Estimates for ideal, clean interfaces

ML-r2SCAN+rVV10 gives tetragonal TiAlN₂ (001) [rock salt (100)]/tetragonal Ba₂CaWO₆ (110) (remark: this method failed a lab check: work of separation) a separation work of 3 J/m².
ML-r2SCAN+rVV10 predicts that Pnma TiSi(110) on R-3m LaSb5O12(10-14) (remark: this method failed a lab check: work of separation) has a separation work of 2.4 J/m².
ML-r2SCAN+rVV10 predicts that rock-salt ErAs (100)/tetragonal Ti₅Si₄ (001) has a separation work of 1.9 J/m².
ML-r2SCAN+rVV10 predicts that I41/amd Sn(100) on Pnma LaAsTe(001) (remark: this method failed a lab check: work of separation) has a separation work of 0.8 J/m².
ML-r2SCAN+rVV10 predicts that cubic BAs (110)/trirutile MgSb₂O₆ (001) has a separation work of 2.7 J/m².
ML-r2SCAN+rVV10 predicts that Fm-3m ThSe(100) on F-43m GaSb(110) (remark: this method failed a lab check: work of separation) has a separation work of 1.2 J/m².
ML-r2SCAN+rVV10 predicts that P4/mmm BaNb7O9(001) on Fm-3m VH2(111) has a separation work of 1 J/m².
ML-r2SCAN+rVV10 predicts that orthorhombic Ir₃Si₄ (100)/C15 YRh₂ (100) has a separation work of 4.1 J/m².
ML-r2SCAN+rVV10 gives P6/mmm YSi2(10-10) on F-43m AlAs(100) (remark: this method failed a lab check: work of separation) a separation work of 2.2 J/m².
ML-r2SCAN+rVV10 gives cubic CoSi₂ (111)/cubic Ba₃SnO (100) a separation work of 1.9 J/m².
ML-r2SCAN+rVV10 gives C15 HfMo₂ (100)/tetragonal Hf₃Te₂ (001) a separation work of 2 J/m².
ML-r2SCAN+rVV10 predicts that tetragonal Ti₅Te₄ (110)/hcp Er (0001) has a separation work of 1.8 J/m².